Crystal  Space group  Case  Functional  Remark  Result
BaMg2Bi2(0001) [P-3m1] contacted by Sc2C(0001) [P-3m1]  -  -  ML-r2SCAN+rVV10 with HSE06 band edges  this method failed a lab check  Schottky barrier to the conduction band 0.07 eV
BaO(100) [Fm-3m]/ZnSiAs2(101) [I-42d] heterostructure  -  -  ML-r2SCAN+rVV10 with HSE06 band edges  -  valence band offset (BaO relative to ZnSiAs2) -0.95 eV
Y6Si7B7Ru2  No. 129  (001) facet  an ML model of the study of adsorption in HSE06 (starting from r2SCAN's structures)  -  Ead of F using HSE06 -1.90 eV
Ca3TeS2  No. 96  -  ML-r2SCAN and r2SCAN+rVV10  -  electronic contribution to the dielectric constant 4.96
P4/nmm ThOSe(001) on P-3m1 MgCl2(0001)  -  -  ML-r2SCAN+rVV10  this method failed a lab check  work of separation per unit area 0.23 J/m^2
Fr7Ga2Ge4S14  No. 15  -  ML-r2SCAN+rVV10  -  r2SCAN-BTE orientationally averaged lattice thermal conductivity at 300 K in the isotopically pure limit 0.33 W/(m K)
crystalline MoScC2 on amorphous ZrO2 with 4.5 O/nm² between them  -  -  ML-r2SCAN  a learned potential made the glass  work of separation W_sep without relaxation 3.89 J/m^2
V2Ru3Ga  No. 123  -  ML-r2SCAN  -  r2SCAN plasma frequency 3.67 eV
Rb8La3CuTe2O16  I4  -  ML-r2SCAN  -  me* 3.2 m_0
Nb4Bi2N  No. 139  -  ML-r2SCAN+rVV10  -  Drude plasma energy ħΩ_p 3.28 eV
MgTi4N5  No. 12  neutral nitrogen-site vacancy, N-rich conditions  ML-r2SCAN  -  formation enthalpy 3.18 eV
LaScO3/LaxBi1−xLuO3 (x = 0.5) heterojunction, pseudomorphic on NdScO3(001)  -  -  an ML model of a dielectric-dependent hybrid + SOC  this method failed a lab check  valence band offset (LaScO3 relative to La0.5Bi0.5LuO3) -0.98 eV
non-crystalline ZnC (atomic ratio Zn:C = 80:20, mass density 1.886 g cm⁻³)  -  -  ML-r2SCAN+rVV10  a learned potential made the glass  E_form 0.34 eV per atom
Zn2Sn2AsP3  C2  (001) surface, from the bulk band edges  ML-r2SCAN  -  IP 4.74 eV
terbium vanadate (TbVO4)  No. 141  -  ML-r2SCAN  -  electronic contribution to the dielectric constant 3.98
bilayer ZrTeSe  -  -  ML-r2SCAN+rVV10  this method failed a lab check  separation energy per unit area 0.295 J/m^2
Cs2PdF6  Fm-3m  -  ML-r2SCAN  -  static dielectric constant κ 4.54
Ge–Sb–S glass (11 at.% Ge, 16 at.% Sb and 73 at.% S)  -  -  ML-r2SCAN+D3  a learned potential made the glass  E_form -0.13 eV per atom
TaBTiBaOx glass (Ta:B:Ti:Ba = 43:22:22:13)  -  -  ML-r2SCAN  a learned potential made the glass  total dielectric constant (electronic + ionic) 16.3
RbLiTlI3  No. 1  -  ML-HSE06  -  predicted E_gap 4.03 eV
beta-calcium tetraborate  -  (110) facet  ML-r2SCAN  -  surface energy 1.01 J/m^2
LaCuTeS  P21/c  Mg on La's site, in the growth that favours it most  ML-r2SCAN with HSE06 band edges  further charges may be stable  ΔHf (EF = E_VBM + Eg/2) 1.08 eV
Mg2CdTe3  No. 9  lithium dopant on a cadmium site  ML-r2SCAN+rVV10 with HSE06 band edges  further charges may be stable  (0/1-) defect level above the top of the valence band 0.43 eV
MgTi2S2(PS4)2  No. 14  neutral magnesium-site vacancy, Mg-rich conditions  ML-r2SCAN+U  -  formation enthalpy 5.28 eV